# Neural-network predictions for materials that may not exist (not first-principles results)

When Ga₂In₂Mg₅ [Cmce, No. 64] is calculated with ML-r2SCAN, the interband ε2 (1 eV) is 68.
When Cs6K4Cr5Br25 [P21] is calculated with ML-r2SCAN+U+rVV10, the electron mass (along c) is 8.4 m_e.
When VMgO₂ [I4₁/amd, No. 141] is calculated with ML-HSE06, the electronic polarisability is 4.67 Å³ per formula unit.
We ran ML-r2SCAN on Zr₄NbSc₅ [P4/mmm, No. 123] and found that its states at the Fermi level is 1.27 per eV per atom.
When Sc2PtGe [Amm2] is calculated with ML-r2SCAN, the permittivity at 633 nm (ε1) is 2.6.
When Ta3Ti4Cr2Sb2C4 [Cmmm] is calculated with ML-r2SCAN, the sunlight absorbed by an opaque piece is 45.2 %.
When LaY4Al2 [I4/mmm] is calculated with ML-r2SCAN, the resistivity times mean free path is 26.6 ×10⁻¹⁶ Ω m².
We ran ML-r2SCAN on MgLi₃Na₃O₄ [P2₁/m, No. 11] and found that its volume is 10.8 Å³/atom.